ML-r2SCAN with HSE06 band edges predicts that Zn on Be's site in MgZnBe2Te4 (Pbam) (remark: further charges may be stable) has a charge-state transition level (+/0) referenced to the VBM of 0.01 eV.
ML-HSE predicts that the point defect N$_{S}$ in Ag$_{2}$GeS$_{4}$Sn (Pmn2$_{1}$) (remark: further charges may be stable) has a charge-state transition level (+/0) referenced to the VBM of 0.13 eV.
ML-HSE predicts that the point defect N$_{Te}$ in CaO$_{6}$TeTi (P312) (remark: further charges may be stable) has a charge-state transition level (+/0) referenced to the VBM of 1.34 eV.
ML-r2SCAN with HSE06 band edges predicts that H on O's site in Ca2SiO4 (I4/mmm) (remark: further charges may be stable) has a charge-state transition level (+/0) referenced to the VBM of 4.45 eV.
ML-DD-RSH-CAM predicts that the point defect Hg$_{Li}$ in Li$_{2}$O (Fm$\bar{3}$m) (remark: further charges may be stable) has a charge-state transition level (+/0) referenced to the VBM of 6.91 eV.
ML-HSE predicts that the point defect Sr$_{Ag}$ in Ag$_{2}$SiTe$_{4}$Zn (I$\bar{4}$) (remark: further charges may be stable) has a charge-state transition level (+/0) referenced to the VBM of 1.52 eV.
ML-DD-RSH-CAM predicts that the point defect B$_{In}$ in B$_{6}$In$_{2}$O$_{15}$Sc$_{2}$ (R3) (remark: further charges may be stable) has a charge-state transition level (+/0) referenced to the VBM of 2.22 eV.
ML-HSE gives the point defect Br$_{O}$ in β-AgAlO$_{2}$ (remark: further charges may be stable) a charge-state transition level (+/0) referenced to the VBM of 2.35 eV.